SrLu2Al4 in I4/mmm | ML-r²SCAN | product of resistivity and mean free path: 17.2 ×10⁻¹⁶ Ω m²
NiIr5Ga6 in P2/m | ML-r²SCAN | product of resistivity and mean free path: 14.4 ×10⁻¹⁶ Ω m²
Zn2IrMg3 in P63/mmc | ML-r²SCAN | product of resistivity and mean free path: 13.6 ×10⁻¹⁶ Ω m²
Hf2VCr3 in R-3m | ML-r²SCAN | product of resistivity and mean free path: 16.3 ×10⁻¹⁶ Ω m²
CaO2MgNi in P4/mmm | ML-r²SCAN | product of resistivity and mean free path: 67 ×10⁻¹⁶ Ω m²
MnRhGe in Pnma | ML-r²SCAN | product of resistivity and mean free path: 26.0 ×10⁻¹⁶ Ω m²
Ca4YGaFeCuAg3 in P4mm | ML-r²SCAN | product of resistivity and mean free path: 19.7 ×10⁻¹⁶ Ω m²
Y5InGa16Pd9 in R3m | ML-r²SCAN | product of resistivity and mean free path: 17.2 ×10⁻¹⁶ Ω m²